ScAlHfSrOxNy glass (Sc:Al:Hf:Sr = 28:25:25:22, O:N = 33:67) was studied in ML-r²SCAN with HSE06's shift (remark: a learned potential made the glass; this method failed a lab check), where its predicted Tauc gap equals 3.21 eV.

Ag0.64Te0.36 glass was studied in ML-r²SCAN with HSE06's shift (remark: a learned potential made the glass; this method failed a lab check), where its predicted Tauc gap equals 1.11 eV.

Within ML-r²SCAN with HSE06's shift, Zr0.55La0.3Ge0.15O1.85 glass (remark: a learned potential made the glass; this method failed a lab check) is found to have a predicted Tauc gap of 5.25 eV.

Within ML-r²SCAN with HSE06's shift, La0.52Si0.44Ti0.04O1.74 glass (remark: a learned potential made the glass; this method failed a lab check) is found to have a predicted Tauc gap of 5.32 eV.